Within ML-r²SCAN, CaNbSi2 [P21/m] is found to have a modulus of elasticity of 153 GPa.
the AlGaAs2(001)–MoNi3 interface was studied in ML-r2SCAN with HSE06 band edges (remark: this method failed a lab check), where its barrier height ΦBp equals 0.7 eV.
Within ML-r2SCAN + spin-orbit coupling, K3AgSn3S8 [P4/nbm] is found to have a SOC-induced spin-splitting parameter α (conduction band) of 0.000 eV Å.
Within ML-r2SCAN+rVV10, Sc2HfSb3 [I4/mmm] is found to have an Im ε_inter at ħω = 2 eV of 13.
Y2Co3Ge4 [Cmce] was studied in ML-r²SCAN, where its spectral reflectance R(λ) at 450 nm equals 44 %.
Cu(111)/HfSiO4(101) (zircon structure) was studied in ML-r2SCAN+rVV10 (remark: this method failed a lab check), where its Young–Dupré contact angle equals 115 deg.
Within ML-r²SCAN, Y2V10Co8CuSi2 [R-3m] is found to have a magnetic moment of 0.13 μ_B/atom.
Within ML-r2SCAN + spin-orbit coupling, RbLi2TlS2O8 [P212121] is found to have a conduction-band spin splitting of 21 meV.
Within ML-r²SCAN, Fe12Sb7 [P-6] is found to have a maximum spin moment within an atomic sphere of 3.0 μB.
Within ML-r²SCAN, YMn7FeCo16Al7 [F-43m] is found to have a magnetic moment of 1.08 μ_B/atom.
Within ML-r²SCAN, KNa3Li4Se4 [P-1] is found to have a highest Γ-point LO phonon wavenumber of 397 cm^-1.
a film of Ir(100) [Fm-3m] on Li3P(0001) [P63/mmc], lattice match 3 was studied in ML-r2SCAN+rVV10, where its interface dipole barrier equals 3.6 eV.